Estimated by a model fitted to DFT

## 2H-WSe2 [P63/mmc], vacancy of Se next to interstitial Li
estimated DFT-HSE06 results
binding energy E_b for (V_Se-Li_i)′ from V_Se′ + Li_i^• + e⁻ (positive if bound): 0.91 eV

## 4H-SiC, (V_C–Se_C) defect complex
ML-DFT-HSE06 results
binding energy E_b for neutral pair from neutral constituents (positive if bound): 2.84 eV

## GaN, (V_Ga–Y_Ga) defect complex
ML-estimated DFT-HSE06 results
binding energy E_b for (Y_Ga-V_Ga)^• from Y_Ga^× + V_Ga^• (positive if bound): 0.46 eV

## 2H-MoS2, (K_i–Cl_S) defect complex
estimated DFT-HSE06 results
binding energy E_b for E_F = E_v + E_g/2 (positive if bound): -0.2 eV

## Si, (H_i–I_Si) defect complex
ML-predicted DFT-HSE06 results
binding energy E_b for neutral pair from neutral constituents (positive if bound): 1.98 eV

## ordered Hf0.5Zr0.5O2 [Pc, No. 7], (Y_Zr–Be_Zr) defect complex, ordered arrangement of the alloy atoms
ML-DFT-HSE06 results
remark: shallow levels aren't counted
(+1/0) charge transition level above the VBM: 0.8 eV

## GaAs, (Li_Ga–F_As) defect complex
ML-predicted DFT-HSE06 results
binding energy E_b for (F_As-Li_Ga)^× from F_As^•• + Li_Ga′′ (positive if bound): 2.32 eV

## zircon-type HfSiO4, (Zn_Hf–Mg_Si) defect complex
ML-predicted DFT-HSE06 results
binding energy E_b for (Mg_Si-Zn_Hf)′′′′ from Mg_Si′′ + Zn_Hf′′ (positive if bound): -1.3 eV

## ZnSe, (Hf_Zn–C_Se) defect complex
estimated DFT-HSE06 results
binding energy E_b for neutral pair from neutral constituents (positive if bound): 4.57 eV

## monoclinic ZrO2 [P2_1/c, No. 14], vanadium interstitial defect adjacent to Ga replacing Zr
ML-predicted DFT-HSE06 results
remark: shallow levels aren't counted
(0/−1) charge transition level below the CBM: 0.88 eV

## alpha-quartz SiO2, (Te_O–Ge_Si) defect complex
ML-DFT-HSE06 results
binding energy E_b for p-type limit, E_F = E_v (positive if bound): 1.11 eV

## AlAs, (V_Al–Ga_Al) defect complex
ML-predicted DFT-HSE06 results
binding energy E_b for (Ga_Al-V_Al)′′ from Ga_Al^× + V_Al′′ (positive if bound): 0.09 eV

## monoclinic HfO2 [P21/c], Sc on Hf's site next to interstitial N
surrogate DFT-HSE06 results
remark: shallow levels aren't counted
(+1/0) charge transition level above the VBM: 2.31 eV

## cubic In2O3, (P_O–Mo_In) defect complex
ML-estimated DFT-HSE06 results
remark: shallow levels aren't counted
(+2/+1) charge transition level above the VBM: 2.18 eV

## Cu2O [Pn-3m, No. 224], (Ti_Cu–Si_Cu) defect complex
ML-DFT-HSE06 results
binding energy E_b for (Si_Cu-Ti_Cu)^•• from Si_Cu^• + Ti_Cu^• (positive if bound): -0.4 eV

## InGaZnO4 [P2/m, No. 10], (Ga_i–Al_Zn) defect complex, ordered arrangement of the alloy atoms
estimated DFT-HSE06 results
binding energy E_b for (Al_Zn-Ga_i)^•••• from Al_Zn^• + Ga_i^••• (positive if bound): -1.21 eV